Estimates for ideal, clean interfaces

We ran estimated r²SCAN+rVV10 on P4/mmm MnGa(001) on I-42d AgGaSe2(110) (remark: this method failed a lab check: work of separation) and found that its work of separation is 2.02 J/m².